Machine-learning estimates, not calculations

{"compound": "corundum (Al₂O₃)", "system": "As(O)–Be(Al)", "method": "ML-HSE06", "binding energy (As(O)• + Be(Al)′ ⇌ (As(O)-Be(Al))×, > 0 is attractive) [eV]": 1.46}
{"compound": "4H-SiC", "space_group": "P63mc", "system": "vanadium (V, which isn't a vacancy) on Si's site next to vanadium (V, which isn't a vacancy) on Si's site", "method": "ML-HSE06", "binding energy (vanadium(Si)• + vanadium(Si)• ⇌ (vanadium(Si)-vanadium(Si))••, > 0 is attractive) [eV]": -0.3}
{"compound": "zincblende Si₀.₅Ge₀.₅", "system": "Ba(Ge)–Sc(Si), atomically ordered alloy", "method": "estimated HSE06", "binding energy (Ba(Ge)•• + Sc(Si)′ + h⁺ ⇌ (Ba(Ge)-Sc(Si))••, > 0 is attractive) [eV]": 1.22}
{"compound": "monoclinic ZrO₂", "system": "Re(Zr)–Clᵢ", "method": "estimated HSE06", "remark": "shallow levels aren't counted", "(1+/0) charge transition level below the CBM [eV]": 1.86}
{"compound": "monoclinic HfO2", "space_group": "P21/c", "system": "B on Hf's site next to interstitial H", "method": "surrogate HSE06", "binding energy (B(Hf)′′ + Hᵢ′ ⇌ (B(Hf)-Hᵢ)′′′, > 0 is attractive) [eV]": 0.69}
{"compound": "2H-WS2", "space_group": "P63/mmc", "system": "Al on W's site next to Nb on W's site", "method": "estimated HSE06", "binding energy (Fermi energy at the conduction band edge, > 0 is attractive) [eV]": -1.61}
{"compound": "rutile SnO₂", "space_group": "P4₂/mnm", "system": "Al(Sn)–S(O)", "method": "ML-predicted HSE06", "binding energy (Al(Sn)′ + S(O)× ⇌ (Al(Sn)-S(O))′, > 0 is attractive) [eV]": 0.34}
{"compound": "BN", "space_group": "F4̄3m", "system": "Nb(B)–Va(N)", "method": "surrogate HSE06", "binding energy (Nb(B)× + Va(N)× ⇌ (Nb(B)-Va(N))×, > 0 is attractive) [eV]": 5.37}
{"compound": "monoclinic Ga₂O₃", "system": "Ag(Ga)–Fe(Ga)", "method": "ML-predicted HSE06", "remark": "shallow levels aren't counted", "(0/1−) charge transition level above the VBM [eV]": 1.51}
{"compound": "zircon (ZrSiO₄)", "system": "N(O)–Oᵢ", "method": "ML-predicted HSE06", "binding energy (N(O)× + Oᵢ× ⇌ (N(O)-Oᵢ)×, > 0 is attractive) [eV]": 1.18}
{"compound": "α-quartz GeO₂", "system": "diffusion of interstitial phosphorus, +3 charge state", "method": "ML-predicted r2SCAN", "migration barrier [eV]": 1.63}
{"compound": "cubic GaAs", "system": "Ta(Ga)–Va(As)", "method": "ML-HSE06", "binding energy (Fermi energy at the conduction band edge, > 0 is attractive) [eV]": 1.12}